Estimates from a network trained on simulations for materials that may not exist

ML-r2SCAN predicts that tetragonal Fe₂SeS (I4/mmm) has an interband contribution to ε_2 at 5 eV of 4.80.

ML-r2SCAN predicts that tetragonal Zn₂OTe (P4̄m2) has an interband contribution to ε_2 at 5 eV of 7.84.